{"formula": "Sc₃Ge₅P₃Pt₇", "sg": "#187", "case": "Pt_Sc + Sc_Pt antisite pair, charge: 0", "xc": "ML-DFT-r2SCAN", "ΔE for site exchange of a nearby atom pair [eV]": 2.32}
{"formula": "Cs₆In₄P₃N₃", "sg": "#6", "case": "In_P + P_In antisite pair, charge: 0", "xc": "ML-r²SCAN+rVV10", "ΔE for site exchange of a nearby atom pair [eV]": 1.54}
{"formula": "Mn₃AlN", "sg": "#221", "case": "Mn_Al + Al_Mn antisite pair, charge: 0", "xc": "ML-DFT-r2SCAN", "ΔE for site exchange of a nearby atom pair [eV]": 1.65}
{"formula": "Ba₃Ni₂O₇", "sg": "#139", "case": "Ba_Ni + Ni_Ba antisite pair, charge: 0", "xc": "ML-DFT-r2SCAN", "ΔE for site exchange of a nearby atom pair [eV]": 4.97}
{"formula": "Y₃In₅O₁₂", "sg": "#230", "case": "In_Y + Y_In antisite pair, charge: 0", "xc": "ML-DFT-r2SCAN", "ΔE for site exchange of a nearby atom pair [eV]": 1.33}
{"formula": "Ba₅Te₂Br₂O₈", "sg": "#2", "case": "Ba_Te + Te_Ba antisite pair, charge: 0", "xc": "ML-DFT-r2SCAN", "ΔE for site exchange of a nearby atom pair [eV]": 2.84}
{"formula": "PbV₂(P₂O₇)₂", "sg": "#2", "case": "Pb_P + P_Pb antisite pair, charge: 0", "xc": "ML-r²SCAN+U", "ΔE for site exchange of a nearby atom pair [eV]": 4.33}
{"formula": "ordered Mg₀.₃₇₅Zn₀.₃₇₅Cd₀.₁₂₅Hg₀.₁₂₅S", "sg": "#215", "case": "Cd_Mg + Mg_Cd antisite pair, charge: 0", "xc": "ML-DFT-r2SCAN", "ΔE for site exchange of a nearby atom pair [eV]": -0.15}
{"formula": "TaAsO₅", "sg": "#62", "case": "Ta_As + As_Ta antisite pair, charge: 0", "xc": "ML-DFT-r2SCAN", "ΔE for site exchange of a nearby atom pair [eV]": 1.70}
{"formula": "YAuPb", "sg": "#186", "case": "Au_Pb + Pb_Au antisite pair, charge: 0", "xc": "ML-DFT-r2SCAN", "ΔE for site exchange of a nearby atom pair [eV]": 1.60}
{"formula": "P₂Cu(CO₃)₄", "sg": "#217", "case": "P_Cu + Cu_P antisite pair, charge: 0", "xc": "ML-DFT-r2SCAN", "ΔE for site exchange of a nearby atom pair [eV]": 5.18}
{"formula": "BiGa₇(BF₄)₈", "sg": "#121", "case": "Ga_B + B_Ga antisite pair, charge: 0", "xc": "ML-DFT-r2SCAN", "ΔE for site exchange of a nearby atom pair [eV]": 1.57}
{"formula": "Au4IrSb", "sg": "F-43m", "case": "Sb and Ir on each other's sites, charge: 0", "xc": "ML-DFT-r2SCAN", "ΔE for site exchange of a nearby atom pair [eV]": 1.05}
{"formula": "Y₃In₉Ge₆Te₂S₄", "sg": "#197", "case": "Ge_Y + Y_Ge antisite pair, charge: 0", "xc": "ML-DFT-r2SCAN", "ΔE for site exchange of a nearby atom pair [eV]": 2.80}
{"formula": "Ru2TiIn", "sg": "Fm-3m", "case": "In and Ti on each other's sites, charge: 0", "xc": "ML-DFT-r2SCAN", "ΔE for site exchange of a nearby atom pair [eV]": 0.35}
{"formula": "Na₈TaSb₇O₂₄", "sg": "#146", "case": "Sb_Ta + Ta_Sb antisite pair, charge: 0", "xc": "ML-DFT-r2SCAN", "ΔE for site exchange of a nearby atom pair [eV]": -0.03}